Machine-learning estimates, not calculations

Calculations on cubic ScN(100) with a cubic HoTe(100) overlayer with estimated r2SCAN+rVV10 (remark: this method failed a lab check: work of separation) yield a work of separation of 0.96 J m⁻².
Calculations on P-6m2 WC(10-10) on Pm-3m MgAg(100) with estimated r2SCAN+rVV10 yield a work of separation of 2.92 J m⁻².
Calculations on fcc Ac(111) with a monoclinic TaSe$_{3}$(001) overlayer with estimated r2SCAN+rVV10 yield a work of separation of 2.04 J m⁻².
With estimated r2SCAN+rVV10, we obtain for trigonal Mg$_{3}$Nb$_{6}$O$_{11}$(01$\bar{1}$2) with an orthorhombic RuSb$_{2}$(010) overlayer a work of separation of 1.41 J m⁻².
With estimated r2SCAN+rVV10, we obtain for tetragonal AgLaOS(102) with a tetragonal BaZrN$_{2}$(001) overlayer a work of separation of 1.04 J m⁻².
With estimated r2SCAN+rVV10, we obtain for orthorhombic BaSiO$_{3}$(001) with a CrB-type TaB(111) overlayer (remark: this method failed a lab check: work of separation) a work of separation of 0.96 J m⁻².
Calculations on cubic ZrO$_{2}$(111) with a cubic PtSn$_{2}$(110) overlayer with estimated r2SCAN+rVV10 (remark: this method failed a lab check: work of separation) yield a work of separation of 0.44 J m⁻².
Calculations on hexagonal WB$_{2}$(0001) with a L12 VRh$_{3}$(110) overlayer with estimated r2SCAN+rVV10 yield a work of separation of 5.58 J m⁻².
Calculations on Fm-3m Rh(111) on P63/mmc Be(10-11) with estimated r2SCAN+rVV10 yield a work of separation of 5.24 J m⁻².
With estimated r2SCAN+rVV10, we obtain for bcc V(100) with a tetragonal V$_{5}$Si$_{3}$(100) overlayer a work of separation of 4.81 J m⁻².
Calculations on P6422 TaSi2(10-10) on R-3m PdCoO2(0001) with estimated r2SCAN+rVV10 yield a work of separation of 5.07 J m⁻².
Calculations on tetragonal TiAl(001) with a hcp Os(10$\bar{1}$1) overlayer with estimated r2SCAN+rVV10 yield a work of separation of 6.62 J m⁻².